{"formula": "monolayer GaS on ZrN(100)", "xc": "ML-r²SCAN+rVV10", "unrelaxed work of separation [J/m²]": 1.5}
{"formula": "tin (101)/single-layer zirconium nitride chloride", "xc": "ML-r²SCAN+rVV10", "unrelaxed work of separation [J/m²]": 0.3}
{"formula": "monolayer Bi2Se3 on Ag(100)", "xc": "ML-r²SCAN+rVV10", "unrelaxed work of separation [J/m²]": 0.8}
{"formula": "iridium (110)/single-layer bismuth selenide", "xc": "ML-r²SCAN+rVV10", "unrelaxed work of separation [J/m²]": 3.4}